Machine-learning estimates for materials that may not exist.

[ML-r2SCAN] Ga3Ba/a-HfO2 interface (remark: a learned potential made the glass; this method failed a lab check): effective gate work function φm,eff = 3.30 eV
[ML-r2SCAN] Ga/a-HfSiO4 interface (remark: a learned potential made the glass; this method failed a lab check): effective gate work function φm,eff = 4.26 eV
[ML-r2SCAN] Pd3Ti/a-SiO2 interface (remark: a learned potential made the glass; this method failed a lab check): effective gate work function φm,eff = 4.35 eV
[ML-r2SCAN] largely disordered Al3Ir/a-ZrO2 interface (remark: a learned potential made the glass; this method failed a lab check): effective gate work function φm,eff = 3.61 eV
[ML-r2SCAN] largely disordered AlBe/a-HfO2 interface, with 2 interfacial O atoms per nm² (remark: a learned potential made the glass; this method failed a lab check): effective gate work function φm,eff = 3.57 eV
[ML-r2SCAN] crystalline ZrN/a-SiO2 interface (remark: a learned potential made the glass; this method failed a lab check): effective gate work function φm,eff = 3.12 eV
[ML-r2SCAN] crystalline MoIrC2 on amorphous HfO2 with 4.5 O/nm² between them (remark: a learned potential made the glass; this method failed a lab check): effective gate work function φm,eff = 4.56 eV
[ML-r2SCAN] NiSi on amorphous Al2O3 with 7 O/nm² between them (remark: a learned potential made the glass; this method failed a lab check): effective gate work function φm,eff = 4.74 eV